compound	symmetry	case	functional	remark	result
Pd(001) on NbC(001) (rock salt structure)	-	-	ML-r2SCAN+rVV10	this method failed a lab check	interfacial cleavage energy 3.24 J m⁻²
amorphous Sn56Zn26Si18 oxide	-	-	ML-r2SCAN with HSE06's shift	a learned potential made the glass; this method failed a lab check	estimated optical band gap (Tauc) 2.66 eV
rhombohedral Hf2PTe2	R-3m, No. 166	-	ML-r2SCAN+rVV10	-	rigidity modulus 29.7 GPa
orthorhombic VZr5Ge12	Immm, No. 71	-	ML-r²SCAN	-	incompressibility 118 GPa
cubic AmRa2NaO6	Fm-3m, No. 225	(110)-oriented surface, from the bulk band edges	ML-r²SCAN	-	ionization potential 5.51 eV
K–Zr–Si–Sc–O–N glass (16.6 at.% K, 10.9 at.% Zr, 7.9 at.% Si, 8.3 at.% Sc, 52.4 at.% O and 3.9 at.% N)	-	-	ML-r2SCAN with HSE06's shift	a learned potential made the glass; this method failed a lab check	estimated optical band gap (Tauc) 4.54 eV
AgInW2O8	P2/c	-	ML-r²SCAN	-	rigidity modulus 39.6 GPa
Ni3Zn	Pm-3m	(111) surface	ML-RPBE	-	CO adsorption energy using the revised PBE functional of Hammer, Hansen and Nørskov -1.61 eV
Y4Sc8SiGe2O24	C2/m	(010) surface, from the bulk band edges	ML-HSE	-	ionization potential 6.59 eV
monolayer ZrS3 on Mg(10-10)	-	-	ML-r2SCAN+rVV10 with HSE06 band edges	this method failed a lab check	electron barrier height 0.05 eV
orthorhombic Pt2Sn14Fe2Ca3Ba3	Cmmm, No. 65	-	ML-r²SCAN	-	formation energy from the elements -0.49 eV per atom
P4/nmm ThOTe(001) on F-43m CdTe(110)	-	-	ML-r2SCAN+rVV10 with HSE06 band edges	-	valence band offset ΔE_v (positive if lower in CdTe) -0.09 eV